# Surrogate-model predictions for materials that may not exist

1. SnP2N4 (space group Pna21, No. 33), silicon at the phosphorus position: an ML model of the study of a defect (r2SCAN+rVV10, against HSE06's band edges, with one trapped carrier's self-interaction removed) (remark: further charges may be stable) E_f(defect) at E_F = (E_V + E_C)/2 for the most favorable chemical potentials 0.44 eV
2. CaMgZn4As4 (space group Cmc21, No. 36), temperature: 300: ML-r2SCAN lattice contribution to the thermal conductivity at room temperature (directional average, single isotope per element, r2SCAN + BTE) 1.57 W/mK
3. ScVO4 (space group Cmcm), Si on V's site, in the growth that favours it most: ML-r2SCAN with HSE06 band edges (remark: further charges may be stable) formation energy for E_F in the middle of the band gap 1.09 eV
4. Na6FeCo2F15 (space group P21/c, No. 14): ML-r2SCAN+U rigidity modulus 24.9 GPa